Learned estimates of DFT results for materials that may not exist (not calculations).

We ran ML-r²SCAN on Pd8AuSb2 (space group C2/m, #12) and found that its CIELAB lightness L* is 80.
We ran ML-r²SCAN on La3Ge2 (space group P4/mmm, #123) and found that its ε1 at 633 nm is 3.
We ran ML-r2SCAN+rVV10 on C2/m SrBi2O4(100) on Pmn21 Cu2MgSiS4(110) and found that its dipole potential step across the interface is -1.4 eV.
We ran ML-r²SCAN on Mg2Ir3Si (space group Cmmm) and found that its θD is 405 K.